Surrogate-model predictions

At the surrogate HSE06 level, Al on Hf's site next to Lu on Hf's site in monoclinic HfO2 (space group P21/c) shows a defect-pair binding energy for Al_Hf(-1) + Lu_Hf(-1) → Al_Hf–Lu_Hf(-2) of -0.01 eV.
According to surrogate HSE06, the C_i-Li_i complex in silicon has a binding energy with pair and constituents neutral of 1.34 eV.
At the surrogate HSE06 level, a complex of a single Cl atom replacing S and the Cu_Zn substitutional defect at nearest-neighbour separation in zinc-blende ZnS shows a Fermi-level-dependent binding energy at the conduction band's bottom of 0.82 eV.
According to ML-estimated HSE06, the nearest-neighbour pair of a single O atom replacing N and Cl at a site normally held by N in wurtzite GaN has a pair binding energy for a Fermi level at the conduction band's bottom of 0.27 eV.
According to surrogate HSE06, Al on the Zr sublattice and Fe on the Zr sublattice on neighbouring sites in monoclinic ZrO2 has a binding energy for Al_Zr(-1) + Fe_Zr(0) → Al_Zr–Fe_Zr(-1) of 0.33 eV.
According to ML-predicted HSE06, a nearest-neighbor pair of silicon at a selenium site and a chlorine atom occupying a selenium site in zinc-blende ZnSe (space group F-43m) has a reaction energy gain for Cl_Se(+1) + Si_Se(0) → Cl_Se–Si_Se(+1) of 0.25 eV.
At the surrogate HSE06 level, O on Si's site next to interstitial F in 4H-SiC shows a binding energy (attraction positive) for O_Si(+1) + F_i(-1) → O_Si–F_i(0) of 2.59 eV.
According to surrogate HSE06, interstitial K beside Re substituting for Ga in monoclinic Ga2O3 has a complex binding energy, Re_Ga(+1) + K_i(+1) → Re_Ga–K_i(+2) of -0.35 eV.
According to ML-HSE06, the C_O-O_i complex in alpha-Al2O3 (space group R-3c) has a binding energy (positive if they attract) (C_O(0) + O_i(0) → C_O–O_i(0)) of 3.3 eV.
According to ML-HSE06, a complex of the V_Al defect and substitutional Mo on the Al site at nearest-neighbour separation in wurtzite AlN (space group P63mc) has a pair binding energy at total charge +2 of 1.53 eV.
According to ML-predicted HSE06, the first-neighbour pair formed by a single Be atom replacing Ga and the Ge-on-Ga substitution in zinc-blende GaP has an association energy for Be_Ga(-1) + Ge_Ga(+1) → Be_Ga–Ge_Ga(0) of 0.35 eV.
According to ML-HSE06, the first-neighbour pair formed by one Al atom in place of a host Ge atom and Co at an interstitial site in germanium has a binding energy (attraction positive) for Al_Ge(-1) + Co_i(+1) → Al_Ge–Co_i(0) of 0.5 eV.
At the estimated HSE06 level, As on the S site paired with a Ti_Mo substitution in 2H-MoS2 shows a binding energy associated with As_S(0) + Ti_Mo(-1) → As_S–Ti_Mo(-1) of 0.34 eV.
At the ML-HSE06 level, Cu at an interstitial site as a nearest neighbour of a single Mg atom replacing Ga in CuAu-I ordered InGaAs2 (space group P-4m2) (an ordered alloy) shows a fixed-charge binding energy (q = 0) of 0.44 eV.
According to estimated HSE06, C at a Si site paired with Y in place of one Si atom in alpha-quartz SiO2 (space group P3221) has a binding energy (attraction positive) for C_Si(0) + Y_Si(+1) → C_Si–Y_Si(+1) of 1.72 eV.
At the ML-predicted HSE06 level, the Zn_Cd-Co_i pair in zinc-blende CdTe shows an energy released by the reaction Zn_Cd(0) + Co_i(+1) → Zn_Cd–Co_i(+1) of 0.11 eV.
At the ML-HSE06 level, a F atom occupying an O site next to a Sr atom occupying a Ti site in anatase TiO2 shows a binding energy for F_O(+1) + Sr_Ti(-2) → F_O–Sr_Ti(-1) of 0.42 eV.
At the surrogate HSE06 level, the Ga_O substitutional defect as a nearest neighbour of the Si_In substitutional defect in bixbyite In2O3 shows a binding energy of the +4 complex of 0.61 eV.
According to ML-predicted HSE06, the Sc_In-C_i pair in zinc-blende InP (space group F-43m) has a fixed-charge binding energy (q = 0) of 0.42 eV.
At the ML-estimated HSE06 level, substitutional phosphorus on the arsenic sublattice next to a chlorine interstitial in ZB GaAs shows an equilibrium binding energy at mid-gap of 0.43 eV.
At the ML-HSE06 level, the C_Mg-V_Mg pair in rock-salt MgO shows a binding energy (Fermi level at the valence band's top) of 1.07 eV.
According to ML-estimated HSE06, S replacing a N atom next to a Zr atom occupying a Si site in beta-Si3N4 (space group P63/m) has a binding energy (positive if they attract) (S_N(-1) + Zr_Si(-1) → S_N–Zr_Si(-2)) of 0.69 eV.
At the ML-estimated HSE06 level, the C_Si-F_i pair in hafnon, HfSiO4 shows a binding energy with the Fermi level at the conduction band's bottom of -0.23 eV.
At the ML-estimated HSE06 level, lanthanum on the hafnium site next to an oxygen atom at an interstitial site in HfZrO4 (space group Pc) (an ordered alloy) shows a binding energy evaluated at the conduction band's bottom of 0.35 eV.